A fitted model's guesses for real and hypothetical materials (not calculations).

We ran ML-HSE06 + spin-orbit coupling on the SiGe (3.125% Ge)–SiGe (43.75% Ge) heterointerface on a (110) Cd0.3125Mg0.6875S substrate (remark: this method failed a lab check) and found that its hole barrier from the first layer into the second layer is -0.22 eV.

When β-Al0.5In0.25Ga1.25O3/β-AlGaO3 on β-Al0.25In0.25Ga1.5O3(−201) is calculated with an ML model of a dielectric-dependent hybrid + spin-orbit coupling (remark: this method failed a lab check), the hole barrier from the first layer into the second layer is 0.29 eV.

When Sc22.3P8.8Al5.5O63.5 glass is calculated with ML-r2SCAN (remark: a learned potential made the glass), the static dielectric constant ε_0 is 12.5.

When BeSiN2 (P-62c) is calculated with ML-r2SCAN (remark: without LO-TO splitting), the highest-frequency Γ mode without LO–TO splitting is 1033 cm-1.

When the CdSeTe (12.5% Te)–Al0.8125Ga0.1875As0.8125Sb0.1875 heterointerface on a (110) GaSb substrate is calculated with ML-HSE06 + spin-orbit coupling (remark: this method failed a lab check), the electron barrier from the first layer into the second layer is 0.60 eV.

When Mg5MoRh4 (R-3m, No. 166) is calculated with ML-r2SCAN, the B_0 is 118 GPa.

We ran ML-r²SCAN with HSE06 band edges on a film of ScPt3 on CdSe(0001) (remark: this method failed a lab check) and found that its n-type Schottky barrier height is -0.30 eV.

When a Cl dopant on a P site in P2Zn (P21/c, No. 14) is calculated with ML-HSE06 (remark: further charges may be stable), the trap level E_t − E_v (+1/0) is 0.37 eV.